These notes report only estimates from a machine-learned model of what the named methods would give, not calculations or measurements. Some random noise has been added.

Result for the Ru(0001)/Hf-ended aluminium diboride-type HfB2(0001) junction incorporating 5.0 atoms/nm² of H (remark: not checked against measurements), ML-predicted r2SCAN level, work of separation after relaxation: 4.2 J/m².
Note that the ML-predicted r2SCAN+rVV10 relaxed separation work for an interface holding 9.6e14 atoms/cm² of O between Pt(001) and RuO2(100) (rutile structure) (remark: this method has passed no lab check, and failed one on pairs that react) is 2.07 J/m².
The ML-predicted r2SCAN value of the dopant segregation energy for interstitial S at the junction of GdSi2 and Si(001) (remark: an idealized interface) is -4.59 eV.
Estimated interfacial segregation energy (energy at the preferred interface site, taking the semiconductor interior as zero) for the B interstitial at the amorphous ErLaO3/Si(001) interface (remark: an idealized interface; a learned potential made the glass) (ML-predicted r2SCAN): -6.27 eV.
We consider the Hf interstitial immediately neighbouring the Co_Si substitutional defect in SiGe, ordered as zinc blende (the real alloy is random), for which the ML-predicted HSE06 complex binding energy (sum of the two neutral formation energies minus that of the neutral pair) is 2.2 eV.
The value we adopt for the ML-predicted r2SCAN+rVV10 work of separation of RuAl(110) on WB(112) (α-MoB structure) with 7.8 atoms of F per square nanometre where the two meet (remark: this method has passed no lab check, and failed one on pairs that react) is 0.98 J/m2.
Within the ML-predicted r2SCAN approximation, the segregation energy (negative when the best interface site is more stable than a site inside the semiconductor) for an interstitial vanadium atom sitting between the Bi film and the Ge(001) surface (remark: an idealized interface) takes the value -1.3 eV.
Within ML-predicted r2SCAN, the segregation energy (minimum dopant energy over interface sites minus its energy within the semiconductor) for an interface between SrSi (relaxed from COD 1538529) and Ge(001) containing Zn occupying one Ge site (remark: an idealized interface) comes to -1.20 eV.
According to ML-predicted HSE06, the pair binding energy (neutral charge states, negative if unbound) for one O atom in an interstitial position with Na on the Ge sublattice as its nearest neighbour in germanium equals 1.7 eV.
For interstitial Cr placed at the MoAl5-on-Ge(111) interface (remark: an idealized interface), the energy of segregation (dopant at the optimal interface site minus dopant in the semiconductor) expected from ML-predicted r2SCAN is about -3.0 eV.
Based on ML-predicted r2SCAN, the energy of segregation (dopant at the optimal interface site minus dopant in the semiconductor) for substitutional Te on the Ge site sitting between the ScSi film and the Ge(001) surface (remark: an idealized interface) is estimated at -3.1 eV.
The ML-predicted r2SCAN+rVV10 functional places the interfacial work of separation for an interface holding F impurities at 7.8e14 cm⁻² between CuAu(101) and Hf-ended HfB2(0001) (aluminium diboride structure) (remark: this method has passed no lab check, and failed one on pairs that react) at about 1.4 J/m2.
For the dopant segregation energy (best interface site relative to the semiconductor interior, negative if the interface is preferred) for B on the Si sublattice located at the Si(001)/YPt2 (relaxed from COD 2310882) boundary (remark: an idealized interface), the ML-predicted r2SCAN value is -0.7 eV.
For Sn(100) on MoN(0001) (δ-MoN structure) with 9.7 atoms/nm² of Ti where the two meet (remark: not checked against measurements), ML-predicted r2SCAN gives the relaxed film-substrate work of separation as about 2.61 J/m2.
If you need the relaxed work of separation (cost per unit area of detaching the film, with the impurity on the more favourable face) for the RuAl(110)-on-WC-ended W2C(110) (ζ-Fe2N structure) interface carrying 1.1e15 F atoms per square centimetre (remark: this method has passed no lab check, and failed one on pairs that react), ML-predicted r2SCAN+rVV10 gives 1.1 J/m2.
